CaAs [P-62m], O on As's site by ML-HSE06 (remark: further charges may be stable) → (+/0) CTL above the VBM 0.04 eV